1. rhombohedral KSr₁₀Te₃As₃P₂ (R3), evaluated at temperature T = 300 K: ML-r2SCAN+rVV10 four phonon percent of heat carrying phonons scattering 8.8
2. α-BeBr₂, evaluated at temperature T = 300 K: ML-r2SCAN+rVV10 four phonon percent of heat carrying phonons scattering 23.6
3. Cd4In9As3Se8S8 (Fdd2), at 300 K: ML-r2SCAN four phonon percent of heat carrying phonons scattering 17.3
4. triclinic CoMn₂O₅ (P1̄), evaluated at temperature T = 300 K: ML-r2SCAN+U+rVV10 four phonon percent of heat carrying phonons scattering 4.22
5. rhombohedral CdTi(BO₃)₂ (R3̄), evaluated at temperature T = 300 K: ML-r2SCAN four phonon percent of heat carrying phonons scattering 6.1
6. KLiPrTaO5 (P4/nmm), at 300 K: ML-r2SCAN four phonon percent of heat carrying phonons scattering 11.6
7. triclinic Cr₆Fe₃Te₂SeO₂₄ (P1), evaluated at temperature T = 300 K: ML-r2SCAN+U four phonon percent of heat carrying phonons scattering 3.20
8. monoclinic Mg₃MoN₄ (C2/m), evaluated at temperature T = 300 K: ML-r2SCAN four phonon percent of heat carrying phonons scattering 3.54
9. monoclinic ordered AgAlTe₀.₅S₁.₅ (C2), evaluated at temperature T = 300 K: ML-r2SCAN four phonon percent of heat carrying phonons scattering 27.0
10. rhombohedral Pb₈Mn₃O₁₁ (R3̄m), evaluated at temperature T = 300 K: ML-r2SCAN+U four phonon percent of heat carrying phonons scattering 11.5
11. Mn2CuAg3Sn2Se8 (I-42m), at 300 K: ML-r2SCAN four phonon percent of heat carrying phonons scattering 29.8
12. LaOF (Pnma), at 300 K: ML-r2SCAN four phonon percent of heat carrying phonons scattering 10.0